Estimates, from a fitted model

Columns: ML-estimated formation enthalpy [eV per atom]; ML-estimated thermal conductivity [W/(cm K)]
Fe3In5: 0.02 0.081
Mn0.3Co2.7O4: -1.4 0.071
Si2P2S: -0.50 0.107
La2CO5: -3.1 0.0291
GeAu: -0.01 0.377
HfAl0.5Zn2.5 (Pm-3m): -0.35 0.297
Al3S2: -0.79 0.051
HgSc2O4: -2.9 0.0419
SnBi2S4: -0.40 0.0080
Sm3Si2Se8Cl: -1.5 0.0072
Cu12As4Se13: -0.19 0.0076
BRh: -0.43 0.400
CuH6N2Br2: -0.44 0.0121
ScMnSeI3: -1.2 0.0100
LiRu3S3NO18: -1.3 0.0264
NaH5SBr4: -0.67 0.0079
Al2V: -0.24 0.136
H12NaPSn2: 0.12 0.0141
ruthenium tetrabromide (RuBr4): -0.39 0.0135
LiNCl4 (Pnma): -0.59 0.0116
Cu3Si: -0.09 0.84
NdOs2: -0.14 0.098
K8Na6ZnGeSe10: -1.2 0.0077
Sn0.97La0.03O2: -2.0 0.56
Pt2C6: 0.41 0.318
NbCu: 0.01 0.418
Al4CdPt: -0.44 0.331
HfAlCu2: -0.37 0.410
IrPd7: 0.04 0.55
SrLi (Fm-3m): -0.01 0.362
Hf5Si3: -0.8 0.180
Er2Fe3Si4: -0.64 0.056